1. monoclinic Ag$_{2}$HgSiSe$_{4}$ (P2$_{1}$/m, monoclinic): ML-HSE06 hybrid DFT predicted band gap 1.08 eV